Al2In2BN5 (C2/m, No. 12) | ML-DFT (r2SCAN) (remark: without LO-TO splitting) | top optical phonon 1176 cm⁻¹
AgCdBSe3 (P-1, No. 2) | ML-r2SCANh (remark: without LO-TO splitting) | top optical phonon 753 cm⁻¹
V7ZnGa21Co14Au5 (Cmm2, No. 35) | ML-DFT (r2SCAN) (remark: without LO-TO splitting) | top optical phonon 321 cm⁻¹
Ga3O3(AsO4) (R3m, No. 160) | ML-DFT (r2SCAN) (remark: without LO-TO splitting) | top optical phonon 959 cm⁻¹
antimonic oxide (Sb2O5) (C2/m, No. 12) | ML-r2SCAN0 (remark: without LO-TO splitting) | top optical phonon 902 cm⁻¹
Ni2Cu3 (P-3, No. 147) | ML-DFT (r2SCAN) (remark: without LO-TO splitting) | top optical phonon 279 cm⁻¹
Sr7Y4Al2Ge7O30 (P63mc) | ML-DFT (r2SCAN) (remark: without LO-TO splitting) | top optical phonon 895 cm⁻¹
aluminum orthoarsenate (AlAsO4) (I-4, No. 82) | ML-DFT (r2SCAN) (remark: without LO-TO splitting) | top optical phonon 976 cm⁻¹
CaSnSi2O7 (Cc) | ML-PBEsol+U (remark: without LO-TO splitting) | top optical phonon 1065 cm⁻¹
Ca2GdV2BiO10 (Pnma, No. 62) | ML-r2SCAN+U (remark: without LO-TO splitting) | top optical phonon 924 cm⁻¹
MgSi2O5 (Cmme, No. 67) | ML-r2SCANh (remark: without LO-TO splitting) | top optical phonon 1217 cm⁻¹
W3MoTe8 (P-6m2, No. 187) | ML-r2SCAN+rVV10 (remark: without LO-TO splitting) | top optical phonon 281 cm⁻¹
Sr2Ag2Zn3 (C2/m, No. 12) | ML-DFT (r2SCAN) (remark: without LO-TO splitting) | top optical phonon 181 cm⁻¹
chromic sulphate (Cr2(SO4)3) (P21/c, No. 14) | ML-r2SCAN+U (remark: without LO-TO splitting) | top optical phonon 1304 cm⁻¹
Mg4MnO5 (I-4, No. 82) | ML-r2SCAN+rVV10 (remark: without LO-TO splitting) | top optical phonon 582 cm⁻¹
TlNdW2O8 (Ama2, No. 40) | ML-DFT (r2SCAN) (remark: without LO-TO splitting) | top optical phonon 951 cm⁻¹
Fe3H4TlN7O (P21) | ML-r2SCAN+rVV10 (remark: without LO-TO splitting) | top optical phonon 3635 cm⁻¹
HfZr3Sn4O12 (P21/c) | ML-DFT (r2SCAN) (remark: without LO-TO splitting) | top optical phonon 761 cm⁻¹
Ag2MoO4 (Fd-3m) | ML-DFT (r2SCAN) (remark: without LO-TO splitting) | top optical phonon 860 cm⁻¹
CsThSe2Cl (P21/m, No. 11) | ML-r2SCAN+rVV10 (remark: without LO-TO splitting) | top optical phonon 261 cm⁻¹
Bi8Te9 (R-3m) | ML-r2SCAN+rVV10 (remark: without LO-TO splitting) | top optical phonon 145 cm⁻¹
SrSbTaO6 (P42nm, No. 102) | ML-r2SCAN+U (remark: without LO-TO splitting) | top optical phonon 848 cm⁻¹
CsRbY2Mo4O16 (P2/m, No. 10) | ML-hybrid DFT (HSE06) (remark: without LO-TO splitting) | top optical phonon 989 cm⁻¹
Ra10Mg2Hg3F30 (Immm, No. 71) | ML-DFT (r2SCAN) (remark: without LO-TO splitting) | top optical phonon 476 cm⁻¹